# Neural-network predictions for known or invented materials (not calculations)

At the ML-r2SCAN+rVV10 level, C10H9N3OSe in R-3m shows a hole density of states mass of 7.8 m_e. At the ML-DFT (r2SCAN) level, Rb₂YPtSi₄O₁₂ in C2/c shows a hole density of states mass of 12.9 m_e. According to ML-DFT (r2SCAN), Ce(BN₂)Cl in P2₁/m has a hole density of states mass of 5.5 m_e. At the ML-DFT (r2SCAN) level, Bi2Ru2O7 in Cm shows a hole density of states mass of 4.0 m_e. At the ML-DFT (r2SCAN) level, GaSnIrS₂ in Cm shows a hole density of states mass of 0.89 m_e. According to ML-DFT (r2SCAN), Cs3PO3S in R3c has a hole density of states mass of 15.8 m_e. According to ML-DFT (r2SCAN), Ca₁₃Lu₇ZrF₅₀ in Cm has a hole density of states mass of 11.9 m_e. At the ML-r2SCAN+U level, cerium orthoniobate (CeNbO₄) in P2/c shows a hole density of states mass of 20.7 m_e. According to ML-r2SCAN+rVV10, BaTh₂Se₅ in P2₁/c has a hole density of states mass of 1.01 m_e. At the ML-r2SCAN+rVV10 level, Ce₂Ta₇O₁₄ in P1̄ shows a hole density of states mass of 5.2 m_e. According to ML-r2SCAN+U, Cs₁₆Si₃Ni₃O₁₆ in I4̄ has a hole density of states mass of 13.4 m_e. According to ML-DFT (r2SCAN), Pb₄ScSb₃O₁₃ in R3m has a hole density of states mass of 6.8 m_e. According to ML-r2SCAN+U, Fe(SeO₃)Br in P2₁/c has a hole density of states mass of 7.4 m_e. At the ML-DFT (r2SCAN) level, PbWO₆ in C2/m shows a hole density of states mass of 7.1 m_e. At the ML-DFT (r2SCAN) level, Rb2LiInF6 in R-3m shows a hole density of states mass of 19.7 m_e. According to ML-DFT (r2SCAN), PaAl2SbO8 in Cmmm has a hole density of states mass of 2.11 m_e. At the ML-r2SCAN+rVV10 level, SrCa3Cu4S6 in Pmm2 shows a hole density of states mass of 1.65 m_e. According to ML-r2SCAN+rVV10, C₂H₄LiO₅As in P1̄ has a hole density of states mass of 12.9 m_e. According to ML-DFT (r2SCAN), Ba₂InIrO₆ in C2/m has a hole density of states mass of 6.5 m_e. According to ML-r2SCAN+rVV10, C₁₀F₈Co₂Se₈ in P2₁/c has a hole density of states mass of 6.2 m_e. According to ML-r2SCAN+rVV10, Be(NH₃)₂B₆O₁₀N₂H₆ in Fdd2 has a hole density of states mass of 7.5 m_e. According to ML-r2SCAN+rVV10, MnBi₄I₂ in C2/m has a hole density of states mass of 1.73 m_e. At the ML-r2SCAN+rVV10 level, Ga₂NpLaS₄ in P2/m shows a hole density of states mass of 1.46 m_e. According to ML-r2SCAN+U, Rb3Zn2NiF9 in P-3m1 has a hole density of states mass of 7.0 m_e. According to ML-r2SCAN+rVV10, C12H22Pd2 in P21/c has a hole density of states mass of 6.8 m_e. At the ML-r2SCAN+rVV10 level, Ba₃MgBr₈ in R3̄m shows a hole density of states mass of 2.91 m_e. At the ML-r2SCAN+U level, ZnNiB₄O₈ in R3m shows a hole density of states mass of 9.9 m_e. At the ML-DFT (r2SCAN) level, CoPdTeO₆ in P3̄1c shows a hole density of states mass of 10.3 m_e. According to ML-r2SCAN+rVV10, Ho(OH)₂Br in P2₁/m has a hole density of states mass of 2.07 m_e. According to ML-r2SCAN+rVV10, C15H8F2S in Pmn21 has a hole density of states mass of 7.8 m_e. At the ML-r2SCAN+rVV10 level, Fr2KBiI6 in P63cm shows a hole density of states mass of 5.3 m_e. At the ML-DFT (r2SCAN) level, Zn₂AsPO₇ in Cm shows a hole density of states mass of 2.91 m_e.